Estimates, from a fitted model

For each compound: ML-estimated formation enthalpy per atom [eV per atom]; ML-estimated bulk modulus [GPa]; ML-estimated total thermal conductivity [W/(m K)]; ML-estimated Debye θ [kelvins]
Rb<sub>2</sub>NaLuCl<sub>6</sub>: -2.4 21.9 0.99 200
Ca<sub>3</sub>Tl<sub>4</sub>Zn<sub>2</sub>I<sub>14</sub>: -1.1 14.5 0.311 110
Au<sub>0.3</sub>Fe<sub>0.7</sub>I (space group P4<sub>2</sub>/ncm, #138): -0.27 19.2 1.12 130
Cs3WO3N: -1.8 25.7 0.77 150
CoClO: -1.0 38.0 6.2 290
Ga<sub>2</sub>MnNi: -0.33 125 26.3 370
HoRhO<sub>3</sub>: -2.5 200 4.55 420
HfP<sub>12</sub>: -0.28 38.9 4.17 360
Cr<sub>3</sub>TeS<sub>3</sub>: -0.78 60 1.86 290
Mo<sub>3</sub>S: -0.27 224 9.9 350
Cs<sub>6</sub>Dy<sub>21</sub>S<sub>34</sub>F: -2.3 52 1.19 240
TiCo<sub>2</sub>Si<sub>2</sub>O<sub>8</sub>: -2.6 140 2.53 600
La<sub>5</sub>In<sub>3</sub>: -0.52 44.0 1.53 170
ReSiO4: -2.2 157 9.8 520
GaSeCl: -1.1 22.6 1.96 190
Cs<sub>2</sub>CuI<sub>4</sub>: -1.2 10.2 0.475 93
Tl<sub>2</sub>S<sub>3</sub> (space group C2/c, #15): -0.23 24.2 0.78 140
KTbCl4: -2.5 21.7 1.15 190
Ag<sub>8</sub>Hg<sub>2</sub>GeS<sub>8</sub>: -0.19 47.6 0.243 160
KSe: -1.1 18.3 1.10 190
PrOF (space group R-3m): -4.2 124 5.1 390
Fe<sub>2</sub>Ag<sub>4</sub>S<sub>5</sub>: -0.30 52 1.06 200
Li<sub>16.36</sub>Ca<sub>0.06</sub>Sb<sub>4</sub>: -0.61 26.6 7.5 350
Ba<sub>8</sub>ErMn<sub>2</sub>O<sub>20</sub>: -2.5 72 1.32 290
Si3BiClO7: -2.6 50 1.92 370
K2HgBr4: -1.4 12.5 0.54 110
B<sub>4</sub>O: -0.9 203 70 1300
Ta<sub>3</sub>Zn<sub>2</sub>Sb<sub>4</sub>F<sub>39</sub>: -2.7 19.6 1.28 240
Ta2Pb6O11: -1.9 56 1.29 220
InCl3 (space group R-3): -1.4 13.3 1.74 170
Mg<sub>2</sub>C: -0.06 98 20.3 800
Tl<sub>2</sub>WS<sub>0.04</sub>O<sub>3.96</sub>: -1.6 24.8 0.92 140